Machine-learning estimates, not calculations

4H-SiC, O–Te complex (O(C)–Te(Si)) by ML-predicted HSE → binding energy for EF = Ev + Eg/2 (energy cost of separating the pair) 0.9 eV
monoclinic HfO2 (P21/c), Cu on Hf's site next to Mg on Hf's site by ML-estimated HSE → binding energy for neutral defects (energy cost of separating the pair) 1.1 eV
β-Ga2O3 (C2/m), C–F complex (C(Ga)–F(O)) by surrogate HSE → binding energy for (C(Ga)-F(O))^2+ from C(Ga)^+ + F(O)^+ (energy cost of separating the pair) 0.42 eV
AlN (P63mc), V(N)-mediated Cl(N) diffusion, wurtzite, q = +3 by ML-estimated r²SCAN → migration barrier 4.55 eV
corundum (Al2O3), Hf–Y complex (Hf(Al)–Y(Al)) by ML-predicted HSE (remark: shallow levels aren't counted) → double donor level (+/2+) above Ev 0.12 eV
hexagonal GaN, Li–O complex (Li(Ga)–O(i)) by estimated HSE → binding energy for neutral defects (energy cost of separating the pair) 2.05 eV
alpha-quartz SiO2, C–Li complex (C(O)–Li(Si)) by estimated HSE (remark: shallow levels aren't counted) → transition level (-/+) below Ec 3.91 eV
diamond cubic Si (Fd-3m), Pt on Si's site next to interstitial vanadium (V, which isn't a vacancy) by surrogate HSE (remark: shallow levels aren't counted) → acceptor level (-/0) above Ev 0.9 eV
Si3N4 (P63/m), La diffusing interstitially, β-phase, q = +1 by surrogate r²SCAN → migration barrier 0.33 eV
m-ZrO2, N–Re complex (N(O)–Re(Zr)) by estimated HSE → binding energy for (N(O)-Re(Zr))^- from N(O)^- + Re(Zr)^0 (energy cost of separating the pair) 0.24 eV
C (Fd-3m), B–Mn complex (B(C)–Mn(i)) by surrogate HSE → binding energy for neutral defects (energy cost of separating the pair) 5.64 eV